Properties predicted by machine learning (not simulated directly)

Zn0.25Cd0.75Se/Al0.9375Ga0.0625As0.625Sb0.375 on InP(110) was studied in ML-HSE06 + SOC, where its estimated second layer's gap equals 1.58 eV.